# Values estimated by a neural network (not first-principles results)

* film of Ir3W on a-SiO2: ML-DFT-r2SCAN (remark: a learned potential made the glass; this method failed a lab check) effective work function of the metal on the dielectric 4.71 eV
* film of BaMg on a-HfO2: ML-DFT-r2SCAN (remark: a learned potential made the glass; this method failed a lab check) effective work function of the metal on the dielectric 3.22 eV
* film of Co3Mo on a-HfO2, with 2 interfacial O atoms per nm²: ML-DFT-r2SCAN (remark: a learned potential made the glass; this method failed a lab check) effective work function of the metal on the dielectric 4.45 eV
* film of In3Au on a-HfO2: ML-DFT-r2SCAN (remark: a learned potential made the glass; this method failed a lab check) effective work function of the metal on the dielectric 3.98 eV
* film of Sr3Ru on a-Al2O3: ML-DFT-r2SCAN (remark: a learned potential made the glass; this method failed a lab check) effective work function of the metal on the dielectric 3.25 eV
* MoW on amorphous ZrO2: ML-DFT-r2SCAN (remark: a learned potential made the glass; this method failed a lab check) effective work function of the metal on the dielectric 4.02 eV
* film of CuRu on a-ZrO2: ML-DFT-r2SCAN (remark: a learned potential made the glass; this method failed a lab check) effective work function of the metal on the dielectric 4.20 eV
* film of CoSn on a-ZrO2: ML-DFT-r2SCAN (remark: a learned potential made the glass; this method failed a lab check) effective work function of the metal on the dielectric 4.33 eV